crystal & space group & case & functional & remark & result \\
\hline
ScMg$_2$Si$_2$ & Pc & - & ML-r²SCAN & - & unscreened plasma frequency 3.1 eV \\
amorphous Ga$_{11}$Ge$_{30}$S$_{53}$Te$_6$ & - & - & ML-r2SCAN+D3 & a learned potential made the glass & formation energy per atom (ΔE$_f$) -0.3 eV atom⁻¹ \\
FeBiS & P21/c & - & ML-r²SCAN & - & clamped-ion dielectric permittivity ε(∞) 29 \\
niobium gallium carbide (0001)/germanium(100) interface & - & - & ML-r2SCAN+rVV10 & this method failed a lab check & interfacial work of separation 3.4 J/m² \\
SrPt$_4$Ga$_4$ & I4/m & - & ML-r²SCAN & - & heat of formation -0.8 eV atom⁻¹ \\
P-43m Cu3NbSe4(110) on Im-3m W(110) & - & - & ML-r2SCAN+rVV10 & this method failed a lab check & interfacial work of separation 2.2 J/m² \\
Rb$_2$MnU$_3$O$_{12}$ & R$\bar{3}$m & - & ML-r2SCAN+U & - & estimated VBM–CBM gap 1.8 eV \\
Sr2PrSbO6 & Fm-3m & - & ML-r²SCAN & - & valence-band hole effective mass 2.2 m0 \\
Ba$_5$Ru$_2$O$_{12}$ & C2/m & - & ML-PBEsol+U & - & clamped-ion dielectric permittivity ε(∞) 8 \\
3C-SiC(110) covered by magnesium & - & - & ML-r²SCAN & - & γ$_{int}$ 1.7 J/m² \\
hafnium(10$\bar{1}$0)/palladium diselenide monolayer & - & - & ML-r2SCAN+rVV10 & - & work of separation without relaxation 6.2 J/m² \\
ZnSb & P4/nmm & (100) surface & ML-r²SCAN & - & γ$_{surf}$ 0.3 J/m² \\
BaAu$_2$Sb$_2$ & P2$_1$/m & (11$\bar{1}$) surface & ML-r2SCAN+rVV10 & - & work function 3.9 eV \\
SmPS & Pnma & - & ML-r²SCAN & - & valence-band hole effective mass 0.8 m0 \\
CsCdScO$_3$ & Cmcm & (170) surface, from the bulk band edges & ML-HSE & - & ionization potential (IP) 5.1 eV \\
MnTi2Te6 & P-31m & - & ML-r2SCAN+rVV10 & - & estimated VBM–CBM gap 0.0 eV \\